formula; symmetry; method; estimated band gap [eV]
Lu2Ru2Sn; C2/c; ML-DFT-r2SCAN; 0.00
HfGaAl2; I4/mmm; ML-DFT-r2SCAN; 0.00
Cr5Si2O12; P-1; ML-r2SCAN+U; 1.09
ScV2O4; Fd-3m; ML-DFT-r2SCAN; 0.00
LiSrGaN2; C2/m; ML-DFT-r2SCAN; 2.22
C11H17ClP8Rh3; P-1; ML-r2SCAN+rVV10; 0.61
lutetium chloride; P-3c1; ML-DFT-r2SCAN; 5.38
Pd2Zn3S4; P3m1; ML-r2SCAN+rVV10; 0.00